Rough figures, taken from calculations and perturbed at random

Compound, Symmetry, Case, Functional, Remark, Result
sapphire (alumina), -, complex formed by a Ca-for-Al substitution and a Zr-for-Al substitution (Ca_Al–Zr_Al), approximate HSE06 hybrid DFT, -, E_bind (isolated defects minus complex) for Ca_Al^- + Zr_Al^+ → (Ca_Al-Zr_Al)^0 0.6 eV
aluminum nitride (AlN), -, complex formed by a Hf-for-Al substitution and a Mg-for-Al substitution (Hf_Al–Mg_Al), approximate HSE06 hybrid DFT, -, E_bind (isolated defects minus complex) for neutral defects 5.24 eV
HZO (HfZrO4), Pc, "complex formed by a missing Hf atom and H at an interstitial site (v_Hf–H_i), an ordered alloy", approximate HSE06 hybrid DFT, the host may rearrange around v_Hf–H_i(0), trap level E_t − E_v (-/0) 1.65 eV
monoclinic ZrO2, P21/c, Hf on Zr's site next to interstitial H, approximate HSE06 hybrid DFT, -, trap level E_t − E_v (-/+) 4.07 eV
bixbyite yttrium oxide, -, complex formed by an Al-for-Y substitution and H at an interstitial site (Al_Y–H_i), approximate HSE06 hybrid DFT, -, E_bind (isolated defects minus complex) for Al_Y^+ + H_i^+ → (Al_Y-H_i)^2+ 0.36 eV
4H-silicon carbide, -, complex formed by a P-for-Si substitution and a Sc-for-Si substitution (P_Si–Sc_Si), approximate HSE06 hybrid DFT, -, E_bind (isolated defects minus complex) for P_Si^+ + Sc_Si^0 → (P_Si-Sc_Si)^+ 0.05 eV
bixbyite In2O3, Ia-3, Mg on In's site next to Zn on In's site, approximate HSE06 hybrid DFT, -, trap level E_t − E_v (2-/0) 1.41 eV
monoclinic hafnium oxide, -, complex formed by a Sn-for-Hf substitution and a Ta-for-Hf substitution (Sn_Hf–Ta_Hf), approximate HSE06 hybrid DFT, some electrons of Sn_Hf–Ta_Hf(-3) may be the host's own, E_bind (isolated defects minus complex) for Fermi energy at the conduction band edge -0.27 eV